Learned estimates of DFT results for known or invented materials:

ML-r²SCAN+rVV10 run on C₉H₂₇Si₃Sn (R32, rhombohedral) finished: dE_g/dP = 11 meV/GPa
ML-r²SCAN+rVV10 run on BeZnSn₂As₄ (I-4, tetragonal) finished: dE_g/dP = 60 meV/GPa
ML-r²SCAN+U run on CaTiO3 (R3m) finished: dE_g/dP = -1 meV/GPa
ML-r²SCAN+rVV10 run on Mo₃Te₂Se₂S₂ (P3m1, trigonal) finished: dE_g/dP = 12 meV/GPa
ML-r²SCAN+rVV10 run on Zn₃Hg₂Te₅Se (P2₁/c, monoclinic) finished: dE_g/dP = 40 meV/GPa
ML-r2SCAN meta-GGA run on ordered Na₄.₅Li₄.₅Ge₂NO₁₁ (P2₁/c, monoclinic) finished: dE_g/dP = 58 meV/GPa
ML-r²SCAN+U run on NiPt₃Sb₂(VO₄)₆ (R3, rhombohedral) finished: dE_g/dP = -13 meV/GPa
ML-r²SCAN+rVV10 run on Hg₃Te₂I₂ (I2₁3, cubic) finished: dE_g/dP = -121 meV/GPa
ML-r²SCAN+rVV10 run on ZnGeAsP (I2₁2₁2₁, orthorhombic) finished: dE_g/dP = 47 meV/GPa
ML-r²SCAN+U+rVV10 run on Zn₂MnO₆ (P-1, triclinic) finished: dE_g/dP = -16 meV/GPa
ML-r2SCAN meta-GGA run on SrCa₂V₂O₈ (R-3, rhombohedral) finished: dE_g/dP = 11 meV/GPa
ML-r²SCAN+U run on GeNiF₆ (R-3, rhombohedral) finished: dE_g/dP = 35 meV/GPa
ML-r²SCAN+rVV10 run on BaCa₅S₆ (C2/m, monoclinic) finished: dE_g/dP = -40 meV/GPa
ML-r2SCAN meta-GGA run on SrPtF (R-3m, rhombohedral) finished: dE_g/dP = 20 meV/GPa
ML-r²SCAN+U run on Sr₄Sc₃CoCO₁₃ (Cm, monoclinic) finished: dE_g/dP = 4 meV/GPa
ML-r²SCAN+U run on Y₃V₄(PO₄)₆ (P-1, triclinic) finished: dE_g/dP = -2 meV/GPa
ML-r2SCAN meta-GGA run on GdBi₂O₄I (P4/mmm, tetragonal) finished: dE_g/dP = 83 meV/GPa
ML-r²SCAN+U run on CaIn₂SnO₆ (R3, rhombohedral) finished: dE_g/dP = 38 meV/GPa
ML-r2SCAN meta-GGA run on Ba₃Ca₂O₄F₂ (I4/mmm, tetragonal) finished: dE_g/dP = 7 meV/GPa
ML-r2SCAN meta-GGA run on CaBi₂Te₂F₄ (I4/mmm, tetragonal) finished: dE_g/dP = -17 meV/GPa
ML-r²SCAN+rVV10 run on SrAg₂(CO₃)₂ (P-3, trigonal) finished: dE_g/dP = 41 meV/GPa
ML-r²SCAN+rVV10 run on Be₄Sb₂Te₃ (I4₁/amd, tetragonal) finished: dE_g/dP = -24 meV/GPa
ML-r²SCAN+U run on TlV₄O₁₀ (P-1, triclinic) finished: dE_g/dP = -28 meV/GPa
ML-r2SCAN meta-GGA run on Ba₂Fe(BSe₃)₂ (C2/m, monoclinic) finished: dE_g/dP = -25 meV/GPa